| Formula | Functional | VBO (InGaN₂ relative to ScPdSb) [eV] |
|---|---|---|
| orthorhombic InGaN₂(100) [wurtzite (11-20)]/cubic ScPdSb(110) stack | ML-r2SCAN+rVV10 with HSE06 band edges | -1.7 |